Output of a DFT surrogate for possibly hypothetical materials

ML-r²SCAN run on orthorhombic Ca3Ga9Ni4Se2 in Pmmm finished: Drude plasma frequency = 3.33 eV
ML-r²SCAN run on crystalline TiV on amorphous HfO2 (remark: a learned potential made the glass; this method failed a lab check) finished: EWF = 3.64 eV
ML-r2SCAN+rVV10 with HSE06 band edges run on hexagonal Zr(0001) on hexagonal Li3P(10-10) (remark: this method failed a lab check) finished: barrier height Φ_Bn = -0.29 eV
ML-r2SCAN+rVV10 run on rhombohedral KLi2NdTe3 in R-3 (remark: without LO-TO splitting) finished: maximum zone-center phonon frequency (no LO-TO splitting) = 330 1/cm
ML-r²SCAN run on hexagonal NaNi6Ge4 (11-22) surface in P-6m2 finished: surface energy σ = 1.33 J/m2
ML-r²SCAN run on monoclinic EuTaF7 in P21/m finished: hole mass = 48 m0
ML-HSEsol run on tetragonal K2MgAl4SiSe6S4 in P42/mcm finished: estimated bandgap energy = 3.64 eV
ML-r²SCAN run on tetragonal Sr8Mg12Ga3Cu2Pt25 in P4/mmm finished: shear modulus μ = 44.9 GPa
ML-HSE06+SOC run on Ga0.625Al0.375Sb/Ga0.6875In0.3125Sb on GaAs(001) (remark: this method failed a lab check) finished: conduction band offset (second layer relative to the first layer) = -0.10 eV
ML-r²SCAN run on Sr5Cr3O14 in Cc, (010) surface finished: surface energy σ = 0.52 J/m2
ML-r²SCAN run on triclinic Mn5Zn16Co3Sn3 in P-1, neutral Mn vacancy, Mn-rich conditions finished: defect formation energy = 0.46 eV
ML-r²SCAN run on Tl3Ir gate on amorphous ZrO2, with 7 O/nm² at the interface (remark: a learned potential made the glass; this method failed a lab check) finished: EWF = 4.94 eV